Output of a DFT surrogate (not simulated directly).

| Crystal | Symmetry | Case | Method | Remark | Result |
|---|---|---|---|---|---|
| Mg2Mn7CrO17 | C2/m | - | ML-r²SCAN+U | - | shear modulus of elasticity 61 GPa |
| interface of β-(In<sub>0.25</sub>Ga<sub>0.75</sub>)<sub>2</sub>O<sub>3</sub> with β-(Al<sub>0.25</sub>Ga<sub>0.75</sub>)<sub>2</sub>O<sub>3</sub>, coherently strained to (010)-oriented β-Al<sub>0.5</sub>Ga<sub>1.5</sub>O<sub>3</sub> | - | - | an ML model of a dielectric-dependent hybrid + SOC | this method failed a lab check | ΔE<sub>c</sub> (β-Al<sub>0.5</sub>Ga<sub>1.5</sub>O<sub>3</sub> relative to β-In<sub>0.5</sub>Ga<sub>1.5</sub>O<sub>3</sub>) 1.05 eV |
| Sn<sub>2</sub>GaZn<sub>2</sub>Sb<sub>2</sub> | #166 | - | ML-DFT (r2SCAN) | - | B<sub>0</sub> 49.5 GPa |
| NiBa<sub>3</sub>S<sub>4</sub> (110) | #123 | from the bulk band edges | ML-hybrid DFT (HSE06) | - | IP 4.80 eV |
| Sr<sub>7</sub>GeN<sub>6</sub> | #60 | C on the N site | ML-hybrid DFT (HSE06) | further charges may be stable | trap level E<sub>t</sub> − E<sub>v</sub> (+/0) 0.70 eV |
| C<sub>12</sub>H<sub>10</sub>F<sub>2</sub>HgN<sub>2</sub> | #5 | - | ML-r²SCAN+rVV10 | - | hole effective mass m<sub>p</sub>* 4.4 m₀ |
| a-Al<sub>2</sub>O<sub>3</sub>–Mg<sub>3</sub>Al interface | - | - | ML-DFT (r2SCAN) | a learned potential made the glass; this method failed a lab check | effective work function 3.39 eV |
| Cs<sub>2</sub>Cu<sub>4</sub>AsPdF<sub>16</sub> | #12 | - | ML-r²SCAN+U | - | electron band mass 4.9 m₀ |
| MoCu<sub>4</sub>O<sub>5</sub> | #8 | - | ML-DFT (r2SCAN) | - | isotropic average of the lattice thermal conductivity tensor at 300 K without isotopic disorder (phonon Boltzmann equation, r2SCAN meta-GGA) 1.58 W/m·K |
| Na<sub>2</sub>KCsI<sub>2</sub>Br<sub>2</sub> | #10 | - | ML-r²SCAN+rVV10 | - | hole effective mass m<sub>p</sub>* 2.38 m₀ |
| KPt3Sn2 | P6/mmm | (10-10) surface | ML-DFT (r2SCAN) | - | work function Φ 2.82 eV |
| SnAg<sub>2</sub>Ca<sub>4</sub>BaTe<sub>3</sub>Se<sub>5</sub> | #6 | absolute temperature 300 K | ML-r²SCAN+rVV10 | - | κ<sub>L</sub> (isotopically pure) 0.65 W/m·K |
| a-HfO<sub>2</sub>–Ca<sub>3</sub>Nb interface | - | - | ML-DFT (r2SCAN) | a learned potential made the glass; this method failed a lab check | effective work function 3.24 eV |
| interface of In<sub>0.25</sub>Al<sub>0.75</sub>As<sub>0.875</sub>P<sub>0.125</sub> with AlAsP (31.25% P), coherently strained to (001)-oriented GaAs | - | - | ML-HSE06 + SOC | this method failed a lab check | ΔE<sub>c</sub> (AlAs<sub>0.6875</sub>P<sub>0.3125</sub> relative to In<sub>0.25</sub>Al<sub>0.75</sub>As<sub>0.875</sub>P<sub>0.125</sub>) -0.20 eV |
| Cu alloyed with H (T = 900 K) | - | - | ML-DFT (r2SCAN) | - | segregation free energy at grain boundaries (ΔF<sub>seg</sub>) -0.19 eV |
| Li3Hf5Co3Ni2Ge5 | C2 | temperature: 300 | ML-r²SCAN+rVV10 | - | isotropic average of the lattice thermal conductivity tensor at 300 K without isotopic disorder (phonon Boltzmann equation, r2SCAN meta-GGA) 8.6 W/m·K |